Surrogate-model predictions

According to surrogate HSE06, a nearest-neighbor pair of a Ti atom occupying a Ga site and a Si atom occupying a N site in wurtzite GaN (remark: shallow levels aren't counted) has a position of the +2/+1 level above the VBM of 0.63 eV.

At the ML-HSE06 level, substitutional Ta on the Zr site as a nearest neighbour of Zr occupying one O site in m-ZrO2 shows a fixed-charge binding energy for Ta_Zr(+1) + Zr_O(+1) → Ta_Zr–Zr_O(+2) of 0.51 eV.

According to ML-HSE06, Ge occupying one C site and a single B atom replacing C side by side in 4H-SiC in P63mc has a binding energy (positive if they attract) (Fermi level at the valence band's top) of 1.04 eV.

According to ML-predicted HSE06, a nearest-neighbor pair of interstitial N and substitutional Li on the Ga sublattice in β-Ga2O3 has a binding energy (Fermi level at the conduction band's bottom) of -0.57 eV.

According to surrogate r2SCAN, P interstitial [+3] in bulk 2H-MoS2 has a long-range migration barrier of 1.4 eV.

According to estimated HSE06, a complex of an I_O substitution and a potassium atom occupying a hafnium site in ferroelectric orthorhombic HfO2 (remark: shallow levels aren't counted) has a transition level above valence band (+1/0) of 1.23 eV.

According to ML-predicted r2SCAN, Ta migration by the interstitial mechanism in Al2O3 in R-3c (corundum, charge +1) has a migration energy of 2.95 eV.

According to surrogate HSE06, the Al_Hf-Li_Zr pair in Hf0.5Zr0.5O2 in hafnia's polar orthorhombic form, with Hf and Zr in alternate (001) planes has a binding energy (positive if they attract) (Al_Hf(0) + Li_Zr(0) → Al_Hf–Li_Zr(0)) of 1.33 eV.

According to estimated HSE06, the Ag_Si-C_Si complex in diamond cubic Si in Fd-3m has an energy released by the reaction Ag_Si(0) + C_Si(0) → Ag_Si–C_Si(0) of 0.77 eV.

According to surrogate r2SCAN, B on the Ni site paired with a Ni vacancy in NiSi in Pnma (orthorhombic) has a diffusion barrier of 2.01 eV.

At the ML-predicted HSE06 level, substitutional Na on the Si sublattice paired with an O_Si substitution in quartz (SiO2) in P3221 shows an association energy for Na_Si(-3) + O_Si(0) → Na_Si–O_Si(-3) of 2.03 eV.

According to surrogate HSE06, an empty Ga lattice site with substitutional Na on the Ga site as its nearest neighbour in zinc-blende GaAs has a complex binding energy for total charge -2 of 0.79 eV.